Predictions of a model fitted to DFT for real and hypothetical materials (not calculations).

| compound | space group | functional | remark | highest-frequency Γ mode without LO–TO splitting [cm^-1] |
|---|---|---|---|---|
| Sr3Zn2P4 | C2/m | ML-DFT-r2SCAN | without LO-TO splitting | 404 |
| Ba2Te3O10 | C2/m | ML-r2SCANh | without LO-TO splitting | 793 |
| SrTiTeO6 | Fdd2, orthorhombic | ML-DFT-r2SCAN | without LO-TO splitting | 754 |
| LaMnRuGe2 | Cmcm, orthorhombic | ML-DFT-r2SCAN | without LO-TO splitting | 263 |
| Ge5TeS9 | P-4 | ML-r2SCAN+rVV10 | without LO-TO splitting | 431 |
| Ga3Te2 | R-3m, rhombohedral | ML-DFT-r2SCAN | without LO-TO splitting | 183 |
| Hf(MoN2)F2 | P4/mmm, tetragonal | ML-r2SCANh | without LO-TO splitting | 754 |
| YDy2InO6 | P21/c | ML-DFT-r2SCAN | without LO-TO splitting | 632 |
| Sr4Ca2Al3V3O18 | P1, triclinic | ML-DFT-r2SCAN | without LO-TO splitting | 945 |
| MgNb2CrB2O10 | Pmm2, orthorhombic | ML-r2SCAN+U | without LO-TO splitting | 1127 |
| Sm3CuSrS7 | P6_3, hexagonal | ML-DFT-r2SCAN | without LO-TO splitting | 366 |
| Li2HgGeSe4 | P-42m, tetragonal | ML-DFT-r2SCAN | without LO-TO splitting | 356 |